Machine-learning estimates, not calculations

Calculations on Si_Al-Ni_i in AlN with surrogate DFT-HSE06 yield a binding energy E_b for Fermi level at the valence band maximum (isolated defects minus complex) of -1.37 eV.
With estimated DFT-HSE06, we obtain for Cl_i-Cr_i in cubic diamond (C) a binding energy E_b for Cl_i′ + Cr_i^{×} -> (Cl_i-Cr_i)′ (isolated defects minus complex) of 2.84 eV.
With ML-predicted DFT-HSE06, we obtain for Lu_Hf-Sn_Hf in monoclinic HfO2 [P21/c] a binding energy E_b for Fermi level at the conduction band minimum (isolated defects minus complex) of -0.32 eV.
With estimated DFT-HSE06, we obtain for Ag_Ga-Ta_Zn in monoclinic InGaZnO4 [P2/m] (an ordered alloy) a binding energy E_b for Ag_Ga′ + Ta_Zn^{•••} -> (Ag_Ga-Ta_Zn)^{••} (isolated defects minus complex) of 1.25 eV.
With surrogate DFT-HSE06, we obtain for Mg on La's site next to Na on Al's site in rhombohedral LaAlO3 [R-3c] (remark: shallow levels aren't counted) a (0/-) CTL above the VBM of 0.68 eV.
Calculations on As_Ge-Li_i in Ge with ML-predicted DFT-HSE06 yield a binding energy E_b for As_Ge^{•} + Li_i^{•} -> (As_Ge-Li_i)^{••} (isolated defects minus complex) of -0.33 eV.
With ML-estimated DFT-HSE06, we obtain for Cr_i-K_i in Si (remark: shallow levels aren't counted) a (2+/+) CTL below the CBM of 0.45 eV.
With ML-DFT-HSE06, we obtain for In on Ga's site next to Sn on Ga's site in zinc-blende GaAs [F-43m] a binding energy E_b for Fermi level at the conduction band minimum (isolated defects minus complex) of -0.02 eV.
Calculations on Be_Al-C_i in α-Al2O3 with ML-estimated DFT-HSE06 yield a binding energy E_b for Be_Al′ + C_i^{••} -> (Be_Al-C_i)^{•} (isolated defects minus complex) of 2.57 eV.
With estimated DFT-r2SCAN, we obtain for diffusion of interstitial titanium in tetragonal ZrO2 (q=+2) a migration barrier of 2.12 eV.
With estimated DFT-HSE06, we obtain for Mg_Si-Zr_Si in β-Si3N4 a binding energy E_b for Mg_Si^{×} + Zr_Si^{×} + h⁺ -> (Mg_Si-Zr_Si)^{•} (isolated defects minus complex) of 0.71 eV.
With ML-estimated DFT-HSE06, we obtain for the complex formed by vanadium replacing silicon and a copper interstitial in zinc blende Si0.5Ge0.5 (an ordered alloy) a binding energy E_b for Fermi level in the middle of the gap (isolated defects minus complex) of 0.74 eV.